Estimates from a network trained on simulations for real and hypothetical materials

Q: What does ML-r2SCAN+U give for Ba3CoRhO6 [Pmn21]?
A: The maximum phonon wavenumber is 651 cm⁻¹.